Predictions of a model fitted to DFT for possibly hypothetical materials (not first-principles results):

Crystal	Space group	System	Functional	Remark	Result
Y₈Hf₄In₄C₇N₇	No. 20	-	ML-DFT-r2SCAN	-	bulk modulus B_0 160 GPa
MgGeP₂	No. 33	Ge_P	ML-DD-RSH-CAM	further charges may be stable	trap level E_t − E_v (0/-1) 1.16 eV